Estimates, from a fitted model

# ML-estimated Debye temperature [K]
orthorhombic ErBeAs (space group Pnma): 379
Zr2Ni0.65Fe0.35: 228
PbPSe2: 160
In0.3Zn0.7Te2: 192
BaCd6: 199
KRh2B2: 319
Zn6P7: 385
Si0.49Ta2V3.51: 359
Sn0.9Ti0.1Re0.97O0.01: 289
SiMo2: 540
V5GeB2: 676
CuCrSb2: 260
YSi3: 468
Mn0.0198Al1.01Co0.4752Ni0.495: 530
W5Si0.86As2.14: 329
LaGe4Pt: 284
Ti2.47Ni2Ge0.53: 394
ErIn3Ag4S8: 212
TmCu2B2C: 383
Li2Re2H6PbCO10: 263
hexagonal Fe2.72Sr0.2Ge1.02Te2 (space group P63/mmc): 226
Al3P: 477
KCr2VN7: 443
TaNi: 287
Mo5Si1.3P1.7: 417
AlZn2Pb: 182
Pr2.1Nd0.9Pd1.89Si7: 374
LaZnAg: 180
Ir0.9Pt0.1Te2: 202
In2SiSe (space group I-42d): 237
Co3Ge2O6: 496
AlPdP: 366